Values estimated by a neural network for real and hypothetical materials

Cr<sub>2</sub>MnSbN (space group No. 38) by ML-DFT (r2SCAN) => shear modulus of elasticity 50 GPa
ordered Ca<sub>0.5</sub>Sr<sub>0.5</sub>SnS<sub>2</sub> (space group No. 99) by ML-r2SCAN+rVV10 => shear modulus of elasticity 30.9 GPa
Lu<sub>2</sub>Sc<sub>2</sub>Co<sub>3</sub>Cu<sub>2</sub>Ru<sub>2</sub> (space group No. 51) by ML-DFT (r2SCAN) => shear modulus of elasticity 56 GPa
Ti<sub>2</sub>Ge<sub>3</sub> (space group No. 64) by ML-DFT (r2SCAN) => shear modulus of elasticity 75 GPa